Surrogate-model predictions

Within ML-DFT-HSE06, a defect pair of manganese incorporated on the hafnium sublattice and tantalum incorporated on the hafnium sublattice in orthorhombic HfO2 [Pca21] (remark: shallow levels aren't counted) is found to have a transition level above valence band (-2/-3) of 5.11 eV.